A fitted model's guesses for materials that may not exist (not simulated directly).

| compound | space group | case | theory | remark | result |
|---|---|---|---|---|---|
| Pm-3m ScAl3(111) on Pna21 BiInO3(010) | - | - | ML-r2SCAN+rVV10 with HSE06 band edges | this method failed a lab check | barrier height ΦBn 1.3 eV |
| LiSr2Sn6 | P-3m1 | - | ML-r2SCAN | - | intrinsic resistivity at 300 K 44 μΩ cm |
| yttrium hydride oxide (YHO) | Pnma, no. 62 | - | ML-r2SCAN+U | - | bulk modulus B 122 GPa |
| PmMoO4Cl | C2/m, no. 12 | point defect Cl(O) | ML-HSE06 | further charges may be stable; 4f levels left out | (0/1+) level relative to the valence band maximum 2.3 eV |
| KScO2 | Pnma, no. 62 | - | ML-DD-r2SCANH with spin-orbit coupling | - | estimated energy gap 6.9 eV |
| W3SiN5 | R-3m, no. 166 | (01-15) slab | ML-r2SCAN | - | E_surf 2.1 J m-2 |
| interface of AlSb with Zn0.5Cd0.1875Mg0.3125Te grown on GaSb(001) | - | - | ML-HSE06 with spin–orbit coupling | this method failed a lab check | conduction band offset (Zn0.5Cd0.1875Mg0.3125Te relative to AlSb) 0.0 eV |
| R-3m RbYS2(0001) on C2/c LaNbO4(010) | - | - | ML-r2SCAN+rVV10 with HSE06 band edges | - | valence band offset (RbYS2 relative to LaNbO4) 4.6 eV |
| Ag2PtGa8 | P4/mmm, no. 123 | - | ML-r2SCAN | - | bulk modulus B 82 GPa |
| Zn3Mo2O7 | Cmc2_1, no. 36 | one molybdenum and one zinc atom with their lattice sites swapped, charge: 0 | ML-r2SCAN+U | - | swap energy ΔE_swap for two nearby atoms 0.8 eV |
| amorphous N0.6Zr0.4O1.7 on Ge | - | - | ML-r2SCAN with hybrid band edges | a learned potential made the glass; this method failed a lab check | electron injection barrier 1.9 eV |
| amorphous In59Al26P15 oxide | - | - | ML-r2SCAN+rVV10 | a learned potential made the glass | mass density (ρ) 5.3 g cm⁻³ |
| C12H14ClInO2S | P-1, no. 2 | - | ML-r2SCAN+rVV10 | - | hole effective mass mh* 8 m0 |
| Bi2O2Se(103) on top of CdAs2O6(10-10) | - | - | ML-r2SCAN+rVV10 with HSE06 band edges | - | valence band offset (Bi2O2Se relative to CdAs2O6) 3.3 eV |
| largely disordered Au3Ca on a-ZrO2 | - | - | ML-r2SCAN | a learned potential made the glass | unrelaxed W_sep 2.1 J m-2 |
| film of YCo5(10-10) on BP(110) | - | - | ML-r2SCAN+rVV10 | this method failed a lab check | separation work 3.1 J m-2 |
| stack of two TiBr2 monolayers | - | - | ML-r2SCAN+rVV10 | this method failed a lab check | interfacial work of separation 0.20 J m-2 |
| ordered HfGe0.125Sn0.875 | P-1, no. 2 | - | ML-r2SCAN, quasi-harmonic to first order | - | r²SCAN orientation-averaged coefficient of linear thermal expansion at room temperature 10 10⁻⁶/K |
| ordered YMg1.5Cd1.5Si3As7 | I-4, no. 82 | - | ML-r2SCAN and r2SCAN+rVV10 | - | optical dielectric constant 11 |
| NiZr5Ga6 | Cmmm, no. 65 | - | ML-r2SCAN | - | shear modulus G 59 GPa |
| CoTaIr metallic glass (atomic ratio Co:Ta:Ir = 73:18:9) | - | - | ML-r2SCAN | a learned potential made the glass | mass density (ρ) 12.2 g cm⁻³ |
| HfAl3/diamond(111) interface | - | - | ML-r2SCAN | - | interface energy per unit area 3.0 J m-2 |
| Co2Ni | P-3m1, no. 164 | - | ML-HSE06 | - | estimated energy gap 0.0 eV |
| a-GaAlS (atomic ratio Ga:Al:S = 23:17:60) | - | - | an ML model of a learned potential | - | mass density (ρ) 2.9 g cm⁻³ |
| LaScCI2 | P2_1/m, no. 11 | point defect V(Sc)^{×}, Sc-rich | ML-r2SCAN | - | formation energy E_f 5.0 eV |
| GdSi2/4H-SiC(0001) interface | - | - | ML-r2SCAN | - | interface energy per unit area 1.5 J m-2 |
| amorphous SiO2/HfO2 stack with an oxide layer whose cations are 75% tungsten and 25% mercury | - | - | ML-r2SCAN | a learned potential made the glass; this method failed a lab check; the HfO2 is largely crystalline | change in threshold voltage -0.54 V |
| La5Dy5Ag2Se16 | P2_1, no. 4 | - | ML-HSE06 | - | optical dielectric constant 7.5 |
| CuMgBeAlS4 | P-1, no. 2 | point defect O(i), growth conditions giving the lowest defect formation energy | ML-r2SCAN+rVV10 with HSE06 band edges | further charges may be stable | E_form (EF at midgap) 2.2 eV |
| CrAg3Hg6Bi3 | I4_1/amd, no. 141 | one bismuth and one chromium atom with their lattice sites swapped, charge: 0 | ML-r2SCAN | - | swap energy ΔE_swap for two nearby atoms 1.0 eV |
| a-Ge–Si–La–O (21.5 at.% Ge, 8.2 at.% Si, 4.4 at.% La and 65.9 at.% O) | - | - | ML-r2SCAN+rVV10 | a learned potential made the glass | tensile modulus 57 GPa |
| CaTcO3 | Pnma, no. 62 | temperature: 300 | ML-r2SCAN | - | isotopically pure average lattice thermal conductivity at room temperature (r2SCAN, BTE) 8 W/m·K |